Machine-learning estimates, not calculations

zinc-blende GaAs (space group F-43m), complex of Al on the Ga site and an extra, interstitial Li atom by estimated HSE06 → binding energy (positive if they attract) (between neutral defects) -0.06 eV
LiTaO3, S_int(+2), rhombohedral by surrogate r2SCAN → migration energy 1.13 eV
wurtzite GaN, lanthanum substituting for gallium paired with a cobalt atom at an interstitial site by ML-estimated HSE06 (remark: shallow levels aren't counted) → position of the +2/+1 level above the VBM 1.41 eV
Hf0.5Zr0.5O2 in hafnia's polar orthorhombic form, with Hf and Zr in alternate (001) planes, calcium replacing a hafnium atom paired with a copper interstitial by ML-HSE06 → binding energy (positive if they attract) (Ca_Hf(-1) + Cu_i(+2) → Ca_Hf–Cu_i(+1)) 1.05 eV
tetragonal SrTiO3, Si-on-Ti substitution adjacent to a single Y atom replacing Ti by estimated HSE06 → binding energy when E_F lies at the host's own trapped hole's level 0 eV
monoclinic ZrO2, nearest-neighbor pair of an O_i interstitial and a Fe_Zr substitution by ML-HSE06 → fixed-charge binding energy (q = -1) 0.27 eV
4H-SiC (space group P63mc), N_i defect with one F atom in an interstitial position as its nearest neighbour by ML-HSE06 → binding energy (positive if they attract) (F_i(+1) + N_i(+1) → F_i–N_i(+2)) 1.7 eV
CdTe (space group F-43m), substitutional W on the Cd sublattice diffusing with a Cd vacancy carrying total charge -3, zinc-blende by ML-HSE06 → activation energy for migration 1.57 eV
quartz-type GeO2, 1NN complex of La substituting for Ge with the In_Ge substitutional defect by surrogate HSE06 (remark: shallow levels aren't counted) → 0/-1 ionization level above the VBM 2.05 eV
wurtzite AlN, As_Al-Mn_Al pair by estimated HSE06 (remark: shallow levels aren't counted) → transition level above valence band (+3/+2) 0.3 eV
germanium, Ga on Ge's site next to K on Ge's site by ML-HSE06 (remark: shallow levels aren't counted) → ε(0/-1) − E_V 0.47 eV
Ga2O3, P_Ga-V_Ga pair, q = -1, β-phase by surrogate r2SCAN → long-range migration barrier 3.52 eV
cubic CaF2, chlorine in place of one fluorine atom paired with interstitial potassium by ML-predicted HSE06 → pair binding energy at total charge +3 -0.61 eV
rutile TiO2, nearest-neighbour configuration of the Al_Ti substitutional defect and one Re atom in place of a host Ti atom by ML-predicted HSE06 → charge-neutral pair binding energy 2.72 eV
ZrN (space group Fm-3m), vacancy-mediated Cr diffusion, rock-salt, on Zr's site, paired with a vacancy of Zr by ML-predicted r2SCAN → migration energy 3.82 eV
sapphire (Al2O3), In on Al's site next to Li on Al's site by ML-estimated HSE06 (remark: shallow levels aren't counted) → +1/0 level, VBM-referenced 0.75 eV
c-Si, Cr interstitial next to an extra, interstitial H atom by ML-estimated HSE06 → binding energy for Cr_i(+1) + H_i(-1) → Cr_i–H_i(0) 1.61 eV
B1 MgO, Br on O's site next to Sc on Mg's site by ML-estimated HSE06 (remark: shallow levels aren't counted) → ε(+1/0) above the valence band maximum 5.74 eV
crystalline InGaZnO4, with Ga and Zn ordered in rows, Li_Ga-Si_In complex by surrogate HSE06 (remark: shallow levels aren't counted) → 0/-1 level relative to the VBM 1 eV
α-quartz SiO2 (space group P3221), nearest-neighbour pair of Ga at a site normally held by Si and Sn substituting for Si by ML-predicted HSE06 (remark: shallow levels aren't counted) → position of the 0/-1 level above the VBM 1.58 eV
cubic diamond (C), complex of the B_C substitutional defect and substitutional Bi on the C site at nearest-neighbour separation by ML-estimated HSE06 (remark: shallow levels aren't counted) → +1/0 level, VBM-referenced 0.89 eV
zinc-blende AlAs, F in place of one As atom next to a Fe atom occupying an Al site by ML-estimated HSE06 → binding energy with pair and constituents neutral 1.12 eV
polar orthorhombic HfO2, V_Hf vacancy next to interstitial N by ML-predicted HSE06 (remark: shallow levels aren't counted) → transition level for +2/+1 relative to the VBM 1.16 eV
SiGe, ordered as zinc blende (the real alloy is random), P on Ge's site next to interstitial Cr by estimated HSE06 → binding energy of the +1 complex 0.26 eV